Surrogate-model predictions

4H-SiC, Fe_C-Si_i pair | ML-HSE06 | binding energy with pair and constituents neutral: 3.28 eV
ferroelectric orthorhombic HfO2, Ta occupying one Hf site and Sc at a site normally held by Hf on neighbouring sites | ML-HSE06 | neutral-state association energy: 4.22 eV
Al2O3 in C2/m, N migration by the interstitial mechanism, θ-phase, charge +3 | ML-predicted r2SCAN | migration barrier: 1.22 eV